Estimates, from a fitted model

compound | ML-estimated average atomic volume [Å³]
CsNp3Ni4Br2 23.8
K₂Pr₄U₃Se₄O₁₈ 16.88
ThRe₄P₂ 16.26
Ru₂InU₂ 20.3
UP₂H₂CO₈ 13.14
Th14NiAs6H18O6Cl2 15.68
ThSi₃ 18.57
NpGe₂ 20.5